Calculated results with some random noise added

approximate HSE06 gives the nearest-neighbour configuration of a vacancy left by a missing N atom and Mg occupying one B site in h-BN (space group P63/mmc) a binding energy (attraction positive) for Mg_B(-1) + v_N(+1) → Mg_B–v_N(0) of 4.71 eV. approximate HSE06 predicts that a complex of substitutional Al on the Zr sublattice and a La atom occupying a Zr site in Hf0.5Zr0.5O2 in hafnia's polar orthorhombic form, with Hf and Zr in alternate (001) planes (remark: the host may rearrange around Al_Zr–La_Zr(0)) has a binding energy of the neutral pair of 1.84 eV.